* YRh2 in contact with Ge(111): ML-r²SCAN with HSE06 band edges (remark: this method failed a lab check) electron barrier height 0.47 eV
* Bi2S3 [R-3m], antisite sulfur on the bismuth sublattice, in the growth that favours it most: ML-r²SCAN+rVV10 with HSE06 band edges (remark: further charges may be stable) energy of defect formation with the Fermi level at the gap centre 1.19 eV
* junction between AlAs0.875P0.125 and In0.5Al0.25Ga0.25P grown on GaAs(110): ML-HSE06 with spin–orbit coupling (remark: this method failed a lab check) conduction band offset ΔEc (positive if lower in AlAs0.875P0.125) 0.20 eV
* Hf6Bi6Se7O14 [Imma], antisite bismuth on the hafnium sublattice: ML-DD-RSH-CAM (remark: further charges may be stable) donor level (+1/0) above Ev 0.12 eV